ML estimates for possibly hypothetical materials (not first-principles results):

We ran ML-r2SCAN+rVV10 on the Ir (111)–SrHfO3 (001) interface (remark: this method failed a lab check) and found that its ideal work of separation is 1.53 J/m^2. When N11H11FO2 (P21, no. 4) is calculated with ML-r2SCAN+rVV10, the shear modulus μ is 7.9 GPa. When N2Se2S (R-3m, no. 166) is calculated with ML-r2SCAN and r2SCAN+rVV10, the total (electronic + ionic) dielectric constant is 105. When the (100) surface of LaAlZn6 (I4mm) is calculated with an ML model of the study of adsorption in HSE06 (starting from r2SCAN's structures), the E_ads of CO (HSE06) is -0.87 eV. When VBeZn3N4 (P1, no. 1) is calculated with ML-DFT-r2SCAN, the predicted E_gap is 0.09 eV. When Rh8SbTe2 (Immm, no. 71) is calculated with ML-r2SCAN, from the Fermi surface, the direction-averaged plasma frequency is 3.18 eV. We ran ML-r2SCAN+rVV10 with HSE06 band edges on Si vacancy in Hg2SiSe4 (I41/a) (in the growth that favours it most) (remark: further charges may be stable) and found that its defect formation energy E^f for a mid-gap Fermi level is 1.50 eV. When the interface of Ga0.3125Al0.6875As with In0.1875Al0.8125As0.5Sb0.5 grown on GaAs(001) is calculated with ML-HSE06 + spin-orbit coupling (remark: this method failed a lab check), the conduction band offset Ec(second layer) − Ec(first layer) is -0.22 eV. We ran ML-DFT-r2SCAN on Ba4Cr2NbS9 (P321) and found that its effective mass of holes is 3.5 m₀. We ran ML-r2SCAN+U on TcPO4 (Cmmm, no. 65) (remark: without LO-TO splitting) and found that its top zone-centre optical mode is 930 cm⁻¹. We ran ML-r2SCAN with HSE06's shift on a-SbTeSe (atomic ratio Sb:Te:Se = 52:7:41) (remark: a learned potential made the glass; this method failed a lab check) and found that its predicted Tauc optical gap is 0.69 eV. When Al2Fe3 (I4, no. 79) is calculated with ML-DFT-r2SCAN, the electrical resistivity at 300 K is 25.9 μΩ·cm. When ordered ZnSe0.8S0.2 (11-20) (R3m, no. 160) is calculated with ML-DFT-r2SCAN, the ionization energy is 6.06 eV. When I4/mcm AgAuF4(112) on P42/nmc HfO2(001) is calculated with ML-r2SCAN+rVV10 with HSE06 band edges, the valence band offset Ev(film) − Ev(substrate) is 0.47 eV. We ran ML-r2SCAN with HSE06's shift on a-WMoSe (atomic ratio W:Mo:Se = 42:33:25) (remark: a learned potential made the glass; this method failed a lab check) and found that its predicted Tauc optical gap is 2.51 eV. When NbZrCdNaO6 (010) (Pc, no. 7) is calculated with ML-DFT-r2SCAN, the ionization energy is 6.50 eV. When a solid solution of manganese in tantalum at a temperature of 900 K is calculated with ML-DFT-r2SCAN, the segregation free energy at grain boundaries (ΔF_seg) is -0.69 eV. We ran ML-DFT-r2SCAN on Pb16Zn15GeO48 (10-14) (R3, no. 146) and found that its γ_surf is 0.92 J/m^2. When Sn4Pt3IrLa2 (P-4m2, no. 115) is calculated with ML-DFT-r2SCAN, the plasma frequency is 3.95 eV. We ran ML-r2SCAN+rVV10 with HSE06 band edges on a half-Heusler ThNiSn (110)/rock-salt KF (100) heterostructure and found that its valence band offset Ev(film) − Ev(substrate) is 6.72 eV. We ran ML-r2SCAN+rVV10 on WSe2 monolayer in contact with TiN (100) and found that its work of adhesion W_adh for rigid separation is 0.64 J/m^2. When Cu2As/ZnS (001) is calculated with ML-r2SCAN with HSE06 band edges (remark: this method failed a lab check), the electron barrier height is 1.63 eV. We ran ML-DFT-r2SCAN on Gd2Si4CP6 (P21/c, no. 14) and found that its effective mass of electrons is 0.85 m₀. When amorphous W66Zr34 oxide is calculated with ML-DFT-r2SCAN (remark: a learned potential made the glass), the zero-frequency dielectric constant is 12.4. When TeIr2Ni2 (C2/m, no. 12) is calculated with ML-DFT-r2SCAN, the plasma frequency is 3.40 eV. When the (100) surface of Gd10S19 (P42/n) is calculated with an ML model of the study of adsorption in HSE06+D4 (starting from r2SCAN+rVV10's structures), the ΔE_ads of S (HSE06-D4) is -0.25 eV. We ran ML-r2SCAN with HSE06 band edges on H at an interstitial site (H_i) in MgF2 (P42/mnm, no. 136) (Δμ at the growth limit of lowest defect ΔHf) (remark: further charges may be stable) and found that its defect formation energy E^f for a mid-gap Fermi level is 1.85 eV. We ran ML-DFT-r2SCAN on FePtCa2P2 (P3m1, no. 156) and found that its plasma frequency is 2.46 eV. We ran ML-DFT-r2SCAN on Sc5Ru6Si (Immm) and found that its plasma frequency is 4.66 eV. When a-Al14.8Si14.5Sr9.8O60.9 is calculated with ML-DFT-r2SCAN (remark: a learned potential made the glass), the ΔE_form is -3.14 eV/atom. When TlFrO2 (R-3m, no. 166) (calculated at 300 K) is calculated with ML-DFT-r2SCAN, the isotope-pure lattice thermal conductivity (LTC) is 2.65 W/m-K. We ran ML-DFT-r2SCAN on amorphous Sr59P27Mo14 oxide (remark: a learned potential made the glass) and found that its zero-frequency dielectric constant is 10.9.